# Properties predicted by machine learning for materials that may not exist

ML-HSE06 predicts that Fe7Ti3O15 in P-1 has an ε$_{∞}$ of 5.97.

ML-r²SCAN predicts that Li$_{2}$Sc$_{2}$TiS$_{6}$ in C2/m has an optical dielectric constant calculated with r2SCAN of 7.64.

ML-r²SCAN gives Fe3Sb5O12 in I-43m an ε$_{∞}$ of 5.47.

ML-HSE06 predicts that LaSiNdO5 in R3m has an ε$_{∞}$ of 3.51.

ML-HSE06 predicts that AcCdPO in R-3m has an ε$_{∞}$ of 7.19.

ML-HSE06 gives YAuO3 in Pbcm an ε$_{∞}$ of 4.85.

ML-r²SCAN predicts that CaTaSiO$_{4}$N in C2/c has an optical dielectric constant calculated with r2SCAN of 4.26.

ML-r²SCAN predicts that Zn$_{7}$SnB$_{8}$As$_{2}$P$_{6}$S$_{8}$ in C2/m has an optical dielectric constant calculated with r2SCAN of 8.6.

ML-HSE06 predicts that BaNdAlO4 in P212121 has an ε$_{∞}$ of 3.67.

ML-r²SCAN and r²SCAN+rVV10 predicts that Ag$_{3}$As$_{3}$Se$_{3}$S$_{4}$ in R-3m has an ε$_{∞}$ of 14.6.

ML-HSE06 predicts that LiLaO2 in I-42d has an ε$_{∞}$ of 3.83.

ML-r²SCAN predicts that CaHf2WO8 in Cmmm has an optical dielectric constant calculated with r2SCAN of 4.59.

ML-r²SCAN and PBEsol+U predicts that CsLaTeS in R3m has an ε$_{∞}$ of 5.58.

ML-r²SCAN gives Sb(TaO$_{3}$)(TeO$_{3}$) in P-1 an optical dielectric constant calculated with r2SCAN of 4.86.

ML-r²SCAN gives Al$_{2}$SnTe in I-42d an optical dielectric constant calculated with r2SCAN of 11.2.

ML-r²SCAN gives CsAl$_{2}$I$_{6}$F in Pa-3 an optical dielectric constant calculated with r2SCAN of 3.05.

ML-HSE06 predicts that indium(III) phosphate (InPO$_{4}$) in C2/m has an ε$_{∞}$ of 2.88.

ML-r²SCAN and r²SCAN+rVV10 predicts that Ca(CH$_{3}$)$_{2}$(BH$_{4}$)$_{2}$ in Pbcn has an ε$_{∞}$ of 2.50.

ML-HSE06 predicts that Ba$_{4}$Ca$_{4}$YAl$_{2}$O$_{11}$F$_{3}$ in Cmcm has an ε$_{∞}$ of 3.13.

ML-r²SCAN and r²SCAN+rVV10 gives Ca$_{3}$LaYIn$_{2}$TeS$_{11}$ in R-3c an ε$_{∞}$ of 6.44.

ML-HSE06 predicts that CrPSe3Te in C2/m has an ε$_{∞}$ of 8.5.

ML-HSE06 gives La$_{2}$MgO$_{4}$ in Fd-3m an ε$_{∞}$ of 3.55.

ML-HSE06 gives Sr$_{3}$MoO$_{6}$ in R-3 an ε$_{∞}$ of 3.67.

ML-HSE06 gives GaHfBO5 in P21/c an ε$_{∞}$ of 3.56.

ML-HSE06 gives AuAsSe$_{3}$F$_{6}$ in C2/m an ε$_{∞}$ of 3.57.

ML-r²SCAN and r²SCAN+rVV10 predicts that ZnAs$_{2}$F$_{12}$ in P-1 has an ε$_{∞}$ of 2.17.

ML-HSE06 predicts that Ra$_{4}$RbAuO$_{6}$ in I-4m2 has an ε$_{∞}$ of 4.02.

ML-HSE06, on the structure from r²SCAN+U gives sodium cobalt silicate (Na$_{2}$CoSiO$_{4}$) in Pmn2$_{1}$ an ε$_{∞}$ of 2.62.

ML-r²SCAN+U and HSE06 predicts that Mg14ZnVO16 in P4/mmm has an ε$_{∞}$ of 3.12.

ML-HSE06, on the structure from r²SCAN+rVV10 predicts that NaLiBeS$_{2}$ in P3m1 has a HSE06 electronic dielectric constant of 4.00.

ML-HSE06 predicts that Ag$_{2}$SnGeS$_{4}$ in Pmn2$_{1}$ has an ε$_{∞}$ of 7.15.

ML-r²SCAN predicts that calcium carbonate (CaCO$_{3}$) in Cmcm has an optical dielectric constant calculated with r2SCAN of 2.71.